Estimated by a model fitted to DFT

We ran ML-predicted HSE06 on the first-neighbour pair formed by the Na_Si substitutional defect and Be substituting for Hf in hafnon (HfSiO4) (remark: shallow levels aren't counted) and found that its -2/-3 level relative to the VBM is 2.45 eV.

When Ti_i in the +2 charge state in SiC (3C) is calculated with surrogate r2SCAN, the rate-limiting migration barrier is 2.25 eV.

We ran ML-estimated HSE06 on a vacancy of Si next to interstitial Cr in silicon and found that its energy lowering upon pairing, v_Si(-1) + Cr_i(+1) → v_Si–Cr_i(0) is 2.44 eV.

We ran estimated HSE06 on S substituting for N and a single P atom replacing N side by side in wurtzite AlN (remark: shallow levels aren't counted) and found that its E(+3/+2) − E_VBM is 0.22 eV.

We ran ML-r2SCAN on Fe atom at an interstitial site in charge state 0 in InGaAs2 (ordered zinc-blende) and found that its migration barrier is 0.31 eV.

We ran estimated HSE06 on a single Sn atom replacing Y with F at an interstitial site as its nearest neighbour in bixbyite Y2O3 and found that its binding energy (Fermi level at the conduction band's bottom) is -0.44 eV.

We ran surrogate HSE06 on a nearest-neighbor pair of an oxygen vacancy and a Si_O substitution in monoclinic HfO2 and found that its binding energy, neutral complex from neutral partners is 3.61 eV.

When the 1NN complex of Sb substituting for Si with an extra Li atom between lattice sites in SiGe, ordered as zinc blende (the real alloy is random) is calculated with surrogate HSE06, the charge-neutral pair binding energy is 0.11 eV.

We ran ML-predicted HSE06 on the first-neighbour pair formed by substitutional S on the N site and Sb substituting for Ga in wurtzite GaN [P63mc] and found that its binding energy (Fermi level at mid-gap) is -1.43 eV.

When As at an In site next to Si replacing an In atom in bixbyite In2O3 is calculated with estimated HSE06, the binding energy for E_F pinned at the host's own trapped hole's level is 0.19 eV.

We ran ML-predicted HSE06 on a single Sr atom replacing Zn as a nearest neighbour of interstitial Na in zinc-blende ZnTe and found that its pair binding energy for a Fermi level at the valence band's top is 0.16 eV.

We ran estimated HSE06 on a complex of a Ga_Al substitution and indium in place of one aluminum atom in θ-Al2O3 (remark: shallow levels aren't counted) and found that its +1/0 charge-state transition energy above the VBM is 0.04 eV.

We ran ML-HSE06 on a nearest-neighbor pair of rhenium substituting for cerium and substitutional magnesium on the cerium sublattice in ceria (CeO2) [Fm-3m] (remark: shallow levels aren't counted) and found that its thermodynamic +3/+1 level above the valence band is 0.8 eV.

We ran ML-estimated r2SCAN on the -6 state of Zn_Zr + V_Zr complex in ZrO2 [P42/nmc] (tetragonal) and found that its kinetic barrier to long-range diffusion is 2.55 eV.

We ran ML-estimated r2SCAN on Ag(i) in the +1 charge state in C (diamond-cubic) and found that its hopping barrier for long-range diffusion is 2.38 eV.

We ran surrogate HSE06 on the +3 state of diffusing Al interstitials in SrTiO3 (tetragonal) and found that its rate-limiting migration barrier is 1.25 eV.

We ran surrogate r2SCAN on Mn on interstitial sites [+2] in Ge [Fd-3m] (diamond-cubic) and found that its migration enthalpy is 0.48 eV.

We ran estimated r2SCAN on substitutional Ge on the Zr sublattice diffusing with a Zr vacancy in rock-salt ZrN and found that its activation energy for migration is 3.13 eV.

We ran surrogate HSE06 on N on the O sublattice immediately neighbouring the O_i defect in β-Ga2O3 [C2/m] and found that its charge-conserving binding energy for N_O(+1) + O_i(+1) → N_O–O_i(+2) is 1.64 eV.

When the nearest-neighbour configuration of a single Mg atom replacing Si and the Nb_Si substitutional defect in beta-Si3N4 [P63/m] is calculated with ML-estimated HSE06, the charge-conserving binding energy for Mg_Si(-1) + Nb_Si(+1) → Mg_Si–Nb_Si(0) is 0.93 eV.

When substitutional F on the S site and a single Fe atom replacing Zn on neighbouring sites in zinc-blende ZnS is calculated with ML-HSE06 (remark: shallow levels aren't counted), the ε(+2/+1) referenced to the valence band edge is 0.01 eV.

When nitrogen migration by the interstitial mechanism in GaP [F-43m] (zinc-blende, charge -1) is calculated with surrogate r2SCAN, the hopping barrier for long-range diffusion is 1.52 eV.

We ran ML-predicted r2SCAN on vacancy-mediated La_N (V_N partner) in TiN [Fm-3m] (rock-salt) and found that its kinetic barrier to long-range diffusion is 3.87 eV.

When a complex of substitutional O on the Si site and one K atom in an interstitial position at nearest-neighbour separation in α-quartz SiO2 is calculated with ML-HSE06 (remark: shallow levels aren't counted), the position of the 0/-1 level above the VBM is 4.02 eV.